Rough figures, taken from calculations and perturbed at random

- monoclinic HfO2, F–Ti defect pair (F(i)–Ti(Hf)): approximate HSE06 hybrid DFT (remark: the host may rearrange around Ti_Hf–F_i(0); Ti_Hf–F_i can rearrange into a lower defect; the host may rearrange around F_i(0); F_i can rearrange into a lower defect) binding energy (positive if they attract) (between neutral defects) 0.48 eV